- PtAu gate electrode on a-Al2O3: ML-DFT (r2SCAN) (remark: a learned potential made the glass) W_sep (unrelaxed) 0.76 J/m^2
- a-Ga0.7Si0.3O0.95N0.24 deposited on InAlAs2: ML-r²SCAN with hybrid band edges (remark: a learned potential made the glass; this method failed a lab check) conduction band offset ΔEc (positive if lower in InAlAs2) 0.39 eV
- YPdBi (F-43m), Pb on Bi's site: ML-hybrid DFT (HSE06) (remark: further charges may be stable) (0/−) charge transition level above the VBM 0.01 eV
- amorphous arsenic-tellurium-selenium (46 at.% As, 21 at.% Te and 33 at.% Se): ML-r²SCAN+rVV10 (remark: a learned potential made the glass) elastic modulus 17.0 GPa
- Al3GaP4 (P-43m), substitutional chromium impurity at the aluminum site, at the chemical potential limit most favorable to the defect: ML-r²SCAN with HSE06 band edges (remark: further charges may be stable) defect formation energy at mid-gap 1.62 eV
- Au(110) (Fm-3m) deposited on LiZnN(110) (F-43m): ML-r²SCAN+rVV10 with HSE06 band edges (remark: this method failed a lab check) n-type barrier height 0.91 eV
- R-3m RbLuSe2(11-20) on R-3m Bi2Te2Se(0001): ML-r²SCAN+rVV10 (remark: this method failed a lab check) ideal work of separation 0.31 J/m^2
- AsCo2Mg2SbZn2 (112) (Cmcm): ML-DFT (r2SCAN) E_vac − EF 4.10 eV
- Ba2CeO6Pt (111) (Fm-3m): ML-RPBE CH3 adsorption energy (RPBE) 0.17 eV
- Cl3NaNi (0001) (P63/mmc), from the bulk band edges: ML-hybrid DFT (HSE06) ionisation energy 7.98 eV
- amorphous Co68Lu19Al9Ga4: ML-DFT (r2SCAN) (remark: a learned potential made the glass) ΔE_form -0.12 eV atom⁻¹
- Au2Ga3 (I4/mmm), neutral gold-site vacancy, at the Au-rich extreme: ML-DFT (r2SCAN) defect formation enthalpy ΔHf 0.79 eV
- amorphous Si39Ta37Al16Cr8 oxynitride with 16% N: ML-hybrid DFT (HSE06) (remark: a learned potential made the glass) predicted bandgap with tail states 3.80 eV
- K2MnP4S14Sb (R3m): ML-r²SCAN+rVV10 formation energy per atom -0.58 eV atom⁻¹
- InSb(110) (F-43m)/LaAcO3(110) (Pm-3m) stack: ML-r²SCAN+rVV10 with HSE06 band edges valence band offset ΔEv (positive if lower in LaAcO3) 2.28 eV
- ZnGa2S4(100) (I-4)/MgF2(100) (P42/mnm) stack: ML-r²SCAN+rVV10 with HSE06 band edges valence band offset ΔEv (positive if lower in MgF2) 4.17 eV